Within ML-r2SCAN, AgSc5Se8 (space group F-43m, #216) (remark: without LO-TO splitting) is found to have a top zone-centre optical mode of 293 cm-1. Within ML-r2SCAN, Lu4Co4Mo4C9 (space group P321, #150) (remark: without LO-TO splitting) is found to have a top zone-centre optical mode of 935 cm-1. Within ML-r2SCAN, NaGdSe2 (space group R-3m, #166) (remark: without LO-TO splitting) is found to have a top zone-centre optical mode of 189 cm-1. LaCu4In8 (space group I4/mmm, #139) was studied in ML-r2SCAN (remark: without LO-TO splitting), where its top zone-centre optical mode equals 188 cm-1. CaS2F10 (space group C2/c, #15) was studied in ML-r2SCAN+rVV10 (remark: without LO-TO splitting), where its top zone-centre optical mode equals 822 cm-1. Within ML-r2SCAN, SrCa(O2)(OH)2 (space group P2/m, #10) (remark: without LO-TO splitting) is found to have a top zone-centre optical mode of 3775 cm-1. Within ML-r2SCAN+rVV10, NaTl3Pu2Se6 (space group Imm2, #44) (remark: without LO-TO splitting) is found to have a top zone-centre optical mode of 203 cm-1. Li2NiGa (space group Pmn21, #31) was studied in ML-r2SCAN (remark: without LO-TO splitting), where its top zone-centre optical mode equals 412 cm-1. Within ML-r2SCAN, BeAl2Si2O8 (space group P-3m1, #164) (remark: without LO-TO splitting) is found to have a top zone-centre optical mode of 1182 cm-1. Within ML-r2SCAN, AlCr5S8 (space group F-43m, #216) (remark: without LO-TO splitting) is found to have a top zone-centre optical mode of 402 cm-1. Rb3ErI6 (space group C2, #5) was studied in ML-r2SCAN+rVV10 (remark: without LO-TO splitting), where its top zone-centre optical mode equals 144 cm-1. C22H40N2O4 (space group P-1) was studied in ML-r2SCAN (remark: without LO-TO splitting), where its top zone-centre optical mode equals 3261 cm-1. Within ML-HSE06, Ba2SnO4 (space group P42/ncm, #138) (remark: without LO-TO splitting) is found to have a top zone-centre optical mode of 696 cm-1. Within ML-r2SCAN+rVV10, PdBr2 (space group P21/c, #14) (remark: without LO-TO splitting) is found to have a top zone-centre optical mode of 253 cm-1. LuNpSnS (space group R-3m) was studied in ML-r2SCAN (remark: without LO-TO splitting), where its top zone-centre optical mode equals 252 cm-1. NaSbI4 (space group P2/c, #13) was studied in ML-r2SCAN+rVV10 (remark: without LO-TO splitting), where its top zone-centre optical mode equals 177 cm-1.